{"formula": "monoclinic Li2AlZrSb8O15N", "sg": "C2, no. 5", "xc": "ML-HSE06", "estimated band gap [eV]": 3.35}
{"formula": "amorphous SiO2/Pb3Ti interface", "xc": "ML-r2SCAN", "remark": "a learned potential made the glass; this method failed a lab check", "effective work function [eV]": 3.99}